Estimates, from a fitted model

compound | ML-estimated lattice parameter a [nm]
GaAg(CSb)4 [P-43m] is 0.767
RbYbGe3 [P63cm] is 0.5813
MgMn6Si6 [P6/mmm, No. 191] is 0.5203
Gd-Ru-Pb compound GdRu4Pb6 [I-42m, No. 121] is 0.775
NdCu4Ni8 [I4/mmm] is 0.6143
Gd-Al-Pd compound GdAlPd2 [Fm-3m, No. 225] is 0.5623
lutetium manganese selenide Lu2MnSe4 [Fd-3m, No. 227] is 1.094
GeSe0.72Te0.18 [P-6m2, No. 187] is 0.4057